Estimated by a model fitted to DFT

Formula, Space group, System, Functional, Remark, Result
diamond (C), -, B_C-Ga_C complex, estimated HSE06, shallow levels aren't counted, charge-state transition level (−/2−) referenced to the VBM 3.95 eV
polar orthorhombic HfO2, Pca21, Sc_Hf-K_i complex, ML-HSE06, shallow levels aren't counted, charge-state transition level (+/0) referenced to the VBM 0.54 eV
wurtzite BeO, P63mc, S on O's site next to interstitial N, estimated HSE06, shallow levels aren't counted, charge-state transition level (0/−) referenced to the VBM 3.86 eV
hexagonal La2O3, P-3m1, Se_O-Cu_i complex, ML-predicted HSE06, shallow levels aren't counted, charge-state transition level (+/−) referenced to the VBM 4.47 eV
AlN, -, Li_Al-Mn_Al complex, ML-estimated HSE06, shallow levels aren't counted, charge-state transition level (2+/+) referenced to the VBM 0.15 eV
GaN, -, C_N-Cu_Ga complex, estimated HSE06, shallow levels aren't counted, charge-state transition level (2+/+) referenced to the VBM 0.93 eV
alpha-quartz SiO2, -, Ba_Si-Re_Si complex, ML-HSE06, shallow levels aren't counted, charge-state transition level (−/2−) referenced to the VBM 6.07 eV
zinc-blende GaP, F-43m, vacancy of P next to interstitial Be, ML-HSE06, shallow levels aren't counted, charge-state transition level (3+/+) referenced to the VBM 0.22 eV
cubic Y2O3, -, C_Y-Ca_Y complex, surrogate HSE06, shallow levels aren't counted, charge-state transition level (2−/4−) referenced to the VBM 4.92 eV
4H-SiC, -, Fe_Si-O_C complex, estimated HSE06, shallow levels aren't counted, charge-state transition level (+/0) referenced to the VBM 1.68 eV
ZnGaInO4, P2/m, "Li_In-Ta_Ga complex, ordered alloy phase", estimated HSE06, shallow levels aren't counted, charge-state transition level (2+/+) referenced to the VBM 0.14 eV
corundum (Al2O3), -, Cu_i-O_i complex, surrogate HSE06, shallow levels aren't counted, charge-state transition level (+/0) referenced to the VBM 3.74 eV
alpha-quartz GeO2, P3121, Mg on Ge's site next to Si on Ge's site, ML-estimated HSE06, shallow levels aren't counted, charge-state transition level (+/0) referenced to the VBM 0.85 eV
GaAs, -, I_As-Sn_Ga complex, ML-estimated HSE06, shallow levels aren't counted, charge-state transition level (0/−) referenced to the VBM 1.32 eV
zinc-blende ZnS, F-43m, As_S-V_Zn complex, ML-predicted HSE06, shallow levels aren't counted, charge-state transition level (−/2−) referenced to the VBM 1.79 eV
anatase (TiO2), -, Mg_Ti-P_O complex, estimated HSE06, shallow levels aren't counted, charge-state transition level (3+/+) referenced to the VBM 2.93 eV
BN, F-43m, Zn on B's site next to a vacancy of B, estimated HSE06, shallow levels aren't counted, charge-state transition level (0/−) referenced to the VBM 1.73 eV
baddeleyite (ZrO2), -, Ga_O-Sr_Zr complex, ML-estimated HSE06, shallow levels aren't counted, charge-state transition level (−/2−) referenced to the VBM 3.42 eV
bixbyite In2O3, Ia-3, As_In-Ga_O complex, ML-HSE06, shallow levels aren't counted, charge-state transition level (7+/5+) referenced to the VBM 0.62 eV
beta-Si3N4, P63/m, Re_Si-H_i complex, surrogate HSE06, shallow levels aren't counted, charge-state transition level (0/−) referenced to the VBM 3.73 eV
MgO, -, Al_Mg-C_O complex, surrogate HSE06, shallow levels aren't counted, charge-state transition level (7+/5+) referenced to the VBM 0.53 eV
wurtzite ZnO, P63mc, Sr on Zn's site next to interstitial Co, ML-predicted HSE06, shallow levels aren't counted, charge-state transition level (3+/2+) referenced to the VBM 0.19 eV
tetragonal TiSrO3, I4/mcm, Na_Sr-Y_Ti complex, ML-predicted HSE06, shallow levels aren't counted, charge-state transition level (−/2−) referenced to the VBM 0.55 eV
ordered Hf0.5Zr0.5O2, Pc, "Be_Zr-K_i complex, ordered alloy phase", surrogate HSE06, shallow levels aren't counted, charge-state transition level (+/−) referenced to the VBM 1.16 eV
cubic Sc2O3, Ia-3, In on Sc's site next to interstitial H, surrogate HSE06, shallow levels aren't counted, charge-state transition level (−/3−) referenced to the VBM 5.67 eV
2H-MoS2, P63/mmc, Mo on S's site next to Y on Mo's site, surrogate HSE06, shallow levels aren't counted, charge-state transition level (+/0) referenced to the VBM 0.28 eV
Si, -, O_Si-Ni_i complex, surrogate HSE06, shallow levels aren't counted, charge-state transition level (2+/+) referenced to the VBM 0.08 eV
Ge, -, As_Ge-Te_Ge complex, estimated HSE06, shallow levels aren't counted, charge-state transition level (2+/+) referenced to the VBM 0.21 eV
CaF2, Fm-3m, Se_F-H_i complex, surrogate HSE06, shallow levels aren't counted, charge-state transition level (3+/2+) referenced to the VBM 1.26 eV
ZrSiO4, I41/amd, Mo on Zr's site next to W on Zr's site, surrogate HSE06, shallow levels aren't counted, charge-state transition level (0/−) referenced to the VBM 5.04 eV
CuAu-I ordered In0.5Ga0.5As, -, "Al_In-Mo_Ga complex, ordered alloy phase", ML-predicted HSE06, shallow levels aren't counted, charge-state transition level (+/0) referenced to the VBM 0.46 eV
AlAs, -, N_As-Al_i complex, surrogate HSE06, shallow levels aren't counted, charge-state transition level (3+/+) referenced to the VBM 0.47 eV